Learned estimates of DFT results for materials that may not exist (not calculations):

crystal  theory  remark  εs
amorphous Mo64Nb24Ti12 oxide  ML-DFT-r2SCAN  a learned potential made the glass  17
(Ta2O5)0.381(Nb2O5)0.237(MgO)0.305(Al2O3)0.076 glass  ML-DFT-r2SCAN  a learned potential made the glass  17
Si0.68Ba0.19Al0.13O0.698N0.698 glass  ML-DFT-r2SCAN  a learned potential made the glass  9
(GeO2)0.806(SiO2)0.092(ZnO)0.082(Sc2O3)0.02 glass  ML-DFT-r2SCAN  a learned potential made the glass  6.4
amorphous Si62Al38 oxynitride with 58% N  ML-DFT-r2SCAN  a learned potential made the glass  8
(HfO2)0.876(Al2O3)0.124 glass  ML-DFT-r2SCAN  a learned potential made the glass  17
(Ta2O5)0.709(P2O5)0.109(TiO2)0.182 glass  ML-DFT-r2SCAN  a learned potential made the glass  17
Ge64Sb11Se25 glass (at.%)  ML-DFT-r2SCAN  a learned potential made the glass  24